Calculated results with some random noise added

approximate HSE06 gives the H_i–Ga_Al center in theta-alumina a pair binding energy for neutral defects (energy cost of separating the pair) of 0 eV. approximate r²SCAN gives diffusion of carbon-site nitrogen via carbon vacancies in SiC (silicon carbide) (P6_3mc) (4H, charge state -1) a migration energy barrier Em parallel to the (0 0 1) plane of 3.89 eV. approximate HSE06 gives the H_i–Zr_Al center in AlN (aluminum nitride) a pair binding energy for Zr_Al^{×} + H_i′ ⇌ (Zr_Al–H_i)′ (energy cost of separating the pair) of 0.79 eV. approximate HSE06 gives S on O's site next to Ta on Hf's site in monoclinic HfO2 (P21/c) (remark: a level of S_O–Ta_Hf may be missing) a pair binding energy for neutral defects (energy cost of separating the pair) of 0.39 eV. approximate HSE06 gives Ca on Ga's site next to Li on Ga's site in wurtzite GaN (P63mc) (remark: the host may rearrange around Ca_Ga–Li_Ga(0)) a trap level Et − Ev (0/2-) of 1.32 eV.